Machine-learning estimates, not calculations

Q: What does surrogate r²SCAN+rVV10 give for the Fm-3m Pb(111)/C2/m ZnV₂O₆(10-1) interface (remark: this method failed a lab check: work of separation)?
A: The interfacial work of separation is 0.54 J m-2.

Task: estimate the surrogate r²SCAN+rVV10 result for Fm-3m Ni(100) on C2/m TiO(20-1).
Answer: interfacial work of separation 3.59 J m-2

Q: What does surrogate r²SCAN+rVV10 give for R-3c GaF3(0001) on Pnna BiNbO4(010)?
A: The interfacial work of separation is 0.76 J m-2.

Task: estimate the surrogate r²SCAN+rVV10 result for the I-42d CdSnAs₂(110)/R3m GeTe(11-20) interface.
Answer: interfacial work of separation 0.83 J m-2

Q: What does surrogate r²SCAN+rVV10 give for NiAl(110) on top of monoclinic tungsten trioxide-structured WO₃(010) (remark: this method failed a lab check: a work of adhesion's change between two substrates)?
A: The interfacial work of separation is 1.26 J m-2.

Task: estimate the surrogate r²SCAN+rVV10 result for R3c BiFeO3(11-20) on F-43m TmNiSb(110).
Answer: interfacial work of separation 2.25 J m-2

Task: estimate the surrogate r²SCAN+rVV10 result for the Fm-3m ZrB₁₂(110)/Pm-3m VRh₃(110) interface.
Answer: interfacial work of separation 5.37 J m-2

Task: estimate the surrogate r²SCAN+rVV10 result for P-4m2 InGaAs2(112) [zincblende (110)] on P4/nmm LaOCl(001).
Answer: interfacial work of separation 0.23 J m-2

Task: estimate the surrogate r²SCAN+rVV10 result for P4132 Nb3Al2C(110) on P213 PdGa(110).
Answer: interfacial work of separation 3.5 J m-2

Task: estimate the surrogate r²SCAN+rVV10 result for R-3m Bi3Se4(0001) on Cmcm VB(001).
Answer: interfacial work of separation 2.01 J m-2

Task: estimate the surrogate r²SCAN+rVV10 result for the P-3m1 CaZn₂P₂(0001)/R-3m TlErS₂(0001) interface.
Answer: interfacial work of separation 0.33 J m-2

Q: What does surrogate r²SCAN+rVV10 give for Cmce Ga(001) on P4/mmm CuAu(001)?
A: The interfacial work of separation is 2.53 J m-2.

Task: estimate the surrogate r²SCAN+rVV10 result for the C2/c Pd₅B₂(100)/Pm-3m CuAu₃(111) interface.
Answer: interfacial work of separation 2.89 J m-2

Q: What does surrogate r²SCAN+rVV10 give for the I4/mmm TiAl₃(112)/Ibam SiSe₂(010) interface (remark: this method failed a lab check: work of separation)?
A: The interfacial work of separation is 0.58 J m-2.

Task: estimate the surrogate r²SCAN+rVV10 result for the Pca2₁ ZrO₂(100)/P-3m1 MgI₂(0001) interface.
Answer: interfacial work of separation 0.28 J m-2

Q: What does surrogate r²SCAN+rVV10 give for the Fd-3m TiW(111) [bcc (111)]/P-4m2 InGaP₂(100) [zincblende (110)] interface (remark: this method failed a lab check: work of separation)?
A: The interfacial work of separation is 3.47 J m-2.

Q: What does surrogate r²SCAN+rVV10 give for the Fm-3m BaO(100)/Fm-3m RbF(100) interface?
A: The interfacial work of separation is 0.7 J m-2.

Q: What does surrogate r²SCAN+rVV10 give for the Pmmn Cu₃Al(100)/Im-3m W(111) interface?
A: The interfacial work of separation is 3.78 J m-2.

Task: estimate the surrogate r²SCAN+rVV10 result for the Cmcm YSi(001)/P4₂/mnm TaO₂(100) interface.
Answer: interfacial work of separation 1.28 J m-2

Q: What does surrogate r²SCAN+rVV10 give for Pm-3m Ni3Ge(111) on Fd-3m LiZn(111)?
A: The interfacial work of separation is 2.16 J m-2.

Q: What does surrogate r²SCAN+rVV10 give for Pm-3m TiRu(100) on Fm-3m CaO(100) (remark: this method failed a lab check: work of separation)?
A: The interfacial work of separation is 1.33 J m-2.

Q: What does surrogate r²SCAN+rVV10 give for the I4₁/amd MoB(001)/P6₃/mcm Zr₅Si₃(10-10) interface?
A: The interfacial work of separation is 4.16 J m-2.

Q: What does surrogate r²SCAN+rVV10 give for the P6₃/mmc Ti₃SiC₂(0001)/P6/mmm TaB₂(10-12) interface?
A: The interfacial work of separation is 4.29 J m-2.

Q: What does surrogate r²SCAN+rVV10 give for the P6₃/mmc Ti₂GaN(10-11)/P4/mmm FePt(101) interface?
A: The interfacial work of separation is 3.3 J m-2.

Task: estimate the surrogate r²SCAN+rVV10 result for Pm-3m YPt3(100) on P21/m Ir4Si5(001).
Answer: interfacial work of separation 4.79 J m-2

Q: What does surrogate r²SCAN+rVV10 give for the F-43m BeSe(110)/Imma Zn₂SnO₄(100) [spinel (110)] interface?
A: The interfacial work of separation is 1.7 J m-2.

Task: estimate the surrogate r²SCAN+rVV10 result for the Im-3m V(111)/Fd-3m LuRh₂(110) interface.
Answer: interfacial work of separation 5.24 J m-2

Task: estimate the surrogate r²SCAN+rVV10 result for the Fd-3m YRh₂(111)/P6₃/mmc Tc(10-11) interface.
Answer: interfacial work of separation 3.92 J m-2

Q: What does surrogate r²SCAN+rVV10 give for the Fd-3m YIr₂(100)/P6₃/mmc Os(10-11) interface?
A: The interfacial work of separation is 4.89 J m-2.

Task: estimate the surrogate r²SCAN+rVV10 result for the R-3c Ni₃C(11-23)/I4/mmm Ba₄Sb₂O(001) interface (remark: this method failed a lab check: work of separation).
Answer: interfacial work of separation 1.54 J m-2

Task: estimate the surrogate r²SCAN+rVV10 result for the Fm-3m LiBr(110)/F-43m GaAs(110) interface.
Answer: interfacial work of separation 0.65 J m-2

Q: What does surrogate r²SCAN+rVV10 give for the Pm-3m PdCu₃(111)/P6₃mc BeO(0001)A interface (remark: this method failed a lab check: work of separation)?
A: The interfacial work of separation is 1.76 J m-2.